zirconium nickel silicide (ZrNiSi$_2$) (Cmcm, #63) / ML-r2SCAN, quasi-harmonic to first order / mean linear thermal expansion at 300 K by r2SCAN 8.6 10⁻⁶/K
Sc-Ru-In compound ScRuIn (I4mm, #107), substitutional Bi on the Sc site (Bi$_\text{Sc}$) / ML-HSE06 (remark: further charges may be stable) / transition level above valence band (0/-1) 0.44 eV
strontium scandium yttrium oxide (Sr$_2$ScYO$_6$) (P2$_1$/c, #14), (111)-oriented surface / ML-r2SCAN / surface energy 0.93 J/m²
WSe2 (P63/mmc), N on Se's site / ML-r2SCAN+rVV10 with HSE06 band edges (remark: further charges may be stable) / transition level above valence band (0/-1) 0.28 eV